Estimates, from a fitted model

ML-estimated Debye temperature θ_D [K]
MgPd₂Sc | 264
K₄Sb₂Sc | 169
Mg₄Rh₇Sn₆ | 306
Nb₃.₅Si₀.₅ | 328
CuInO₄Zn₂ | 380
Be₃Mg₂O₈ | 802
HoAu2Sn2 | 176
Co₄C₆H₈ | 575
CaZrAl2O6 (space group P21/c) | 700
CaAs2Ir2 | 216
Gd2Al15Ru3 | 420
Nb₂OTi₄ | 383
CInLi (space group F4̄3m, no. 216) | 487
Au₀.₁₈Ni₀.₄₂In₀.₂Si₀.₂ | 274
CeRuPt3 | 223
CoGe₅La | 323